Task: estimate the ML-r²SCAN result for cubic H1 Na3 Te1 [Pm$\bar{3}$m] (temp. 300 K).
Answer: κ$_{lat}$ without phonon-isotope scattering 1.63 W/m-K

Q: What does ML-r²SCAN give for the (021) orthorhombic La1 S6 Y4 surface [Cmcm]?
A: The WF is 3.39 eV.

Task: estimate the ML-r²SCAN+rVV10 result for amorphous B37Al36Si17Y10 oxide (remark: a learned potential made the glass).
Answer: density ρ 2.79 g/cm³

Task: estimate the ML-r²SCAN+rVV10 result for cubic Bi2 Mn2 O7 [Fd$\bar{3}$m].
Answer: estimated energy band gap 0.69 eV

Q: What does ML-r²SCAN+rVV10 give for 1L SnS on a HfTe$_2$ electrode?
A: The rigid work of separation is 0.30 J/m2.

Task: estimate the ML-r²SCAN result for Ca4Ag3F12 [Im-3].
Answer: estimated energy band gap 0.00 eV

Q: What does ML-r²SCAN give for tetragonal Br18 Ca1 Cl6 Mg3 Sn4 [P$\bar{4}$m2]?
A: The effective hole mass is 4.0 mₑ.

Task: estimate the ML-r²SCAN result for a-Si$_{0.39}$Y$_{0.32}$Sr$_{0.29}$O$_{0.909}$N$_{0.428}$ (remark: a learned potential made the glass).
Answer: formation energy -2.69 eV per atom

Q: What does ML-r²SCAN+U give for monoclinic Ca1 Ge2 O7 V1 [C2]?
A: The effective hole mass is 11.8 mₑ.

Q: What does ML-HSE06 give for Fe on Mg's site in MgZn7O8 [P3m1] (remark: further charges may be stable)?
A: The (+/0) defect level above the top of the valence band is 2.26 eV.

Q: What does ML-r²SCAN and r²SCAN+rVV10 give for triclinic Ag1 Al5 Cd1 Lu2 Se12 [P$\bar{1}$]?
A: The static dielectric constant κ is 10.5.

Q: What does ML-r²SCAN+rVV10 give for the CaSnO$_3$(001) (orthorhombic perovskite type)/Pb(001) interface (remark: this method failed a lab check)?
A: The work of separation is 0.68 J/m2.

Task: estimate the ML-HSE06 result for the (110) surface of ZrCN2 [I-42d] (from the bulk band edges).
Answer: ionization potential (IP) 5.67 eV

Q: What does ML-r²SCAN give for the (110) tetragonal Fe4 Hf3 Zr1 surface [P4/mmm]?
A: The surface energy is 2.27 J/m2.

Task: estimate the ML-r²SCAN+rVV10 with HSE06 band edges result for the tetragonal TeO$_2$(110)/rhombohedral Bi$_2$Se$_3$(0001) heterojunction.
Answer: VBM of the film relative to the substrate -0.41 eV

Task: estimate the ML-r²SCAN result for tetragonal Ga1 Ir1 Ni1 Ti1 [I$\bar{4}$m2].
Answer: plasma frequency 1.87 eV